None of the values below was calculated or measured; each is a machine-learned estimate of what the named method would yield. Some random noise has been added.

Going by surrogate r2SCAN, the relaxed interfacial work of separation for Y(0001)/β-YF3-type YF3(010) with a sheet density of 1.8e14 F atoms per cm² between film and substrate (remark: not checked against measurements) should be about 0.60 J/m².
For a system consisting of an interface holding 4.3e14 atoms/cm² of O between Ca(001) and Hf-ended HfB2(0001) (aluminium diboride structure) (remark: not checked against measurements), the surrogate r2SCAN impurity-modified work of separation is 1.74 J/m².
The surrogate r2SCAN value of the relaxed separation energy per unit area for the interface between Sb(0001) and KMgF3(110) (cubic perovskite structure) containing O at a coverage of 0.62 ML (remark: not checked against measurements) is 0.2 J/m².
The surrogate r2SCAN+rVV10 data give the relaxed work of separation for a layer of Ir(111) on a substrate of rutile-type OsO2(110) with S at an areal density of 6.6 nm^-2 sandwiched between them (remark: this method has passed no lab check, and failed one on pairs that react) as 0.7 J/m².
The surrogate r2SCAN data give the relaxed work of separation for the Mo(110)/rock salt-type CaO(110) stack with B at a coverage of 3/4 ML between the layers (remark: not checked against measurements) as 2.8 J/m².
With exchange and correlation described by surrogate r2SCAN, the relaxed adhesion energy (work per area to split the interface, minimized over which surface keeps the impurity) for Cu(111) on anti-CdI2-type Ta2C(01-12) with a sheet density of 1.0e15 Zr atoms per cm² trapped beneath the film (remark: not checked against measurements) is 3.18 J/m2.
The relaxed work of adhesion for Ru(0001) deposited over Cr impurities at 6.6e14 cm⁻² on BiOCl(001) (matlockite structure) (remark: this method failed a lab check: a work of adhesion's change between two substrates), according to surrogate r2SCAN+rVV10, is 1.11 J/m2.
With the surrogate r2SCAN functional, the relaxed separation work (lower of the values for leaving the impurity on the film or on the substrate) for the Cd(0001)/rock salt-type HfC(001) interface with 2/3 ML of N (remark: not checked against measurements) works out to 0.57 J/m2.
For the interfacial work of separation (both surfaces relaxed, impurity retained by the one that binds it more strongly) for Cr(110) deposited over 12.2 atoms of Cl per square nanometre on Zr-ended Zr2SnC(0001) (211 MAX structure) (remark: this method has passed no lab check, and failed one on pairs that react), the surrogate r2SCAN+rVV10 value is 1.12 J/m2.
The surrogate r2SCAN result for the separation energy per unit area (after relaxation, impurity kept on the side that minimizes the energy) of Cu(111) on B-ended aluminium diboride-type MgB2(10-14) with H at 8.7 atoms per nm² where the two meet (remark: not checked against measurements) is 1.28 J/m2.
For a layer of Cu(111) on a substrate of Ru-ended caesium chloride-type RuSi(111) with B at 1/3 monolayer coverage sandwiched between them (remark: not checked against measurements), surrogate r2SCAN gives the work of separation as 2.94 J/m².
For the Ir(001)-on-rhenium trioxide-type ReO3(110) interface carrying 2.5e14 atoms/cm² of Cl (remark: this method has passed no lab check, and failed one on pairs that react), the relaxed work of separation (cost per unit area of detaching the film, with the impurity on the more favourable face) expected from surrogate r2SCAN+rVV10 is about 1.1 J/m².
In surrogate r2SCAN+rVV10, the work of adhesion (energy per area to part the interface into relaxed surfaces, leaving the impurity where the energy is lower) associated with Ni(111) deposited over S at 12.0 atoms per nm² on rutile-type TiO2(101) (remark: this method failed a lab check: a work of adhesion's change between two substrates) is 0.5 J/m2.
